Estimated by a model fitted to DFT

| compound | theory | remark | work of separation [J m-2] |
|---|---|---|---|
| ScAl3(110) (Pm-3m)/SrHfO3(001) (Pnma) interface | ML-r²SCAN+rVV10 | this method failed a lab check: work of separation | 2.13 |
| Imm2 Cu2SnTe3(121) on I41/amd Mo2N(001) | ML-r²SCAN+rVV10 | - | 1.96 |
| Li2Te(110) (Fm-3m)/PrCuS2(001) (P2_1/c) interface | ML-r²SCAN+rVV10 | - | 0.54 |
| ScSi(111) (Cmcm)/CuI(10-10) (P6_3mc) interface | ML-r²SCAN+rVV10 | this method failed a lab check: work of separation | 1.08 |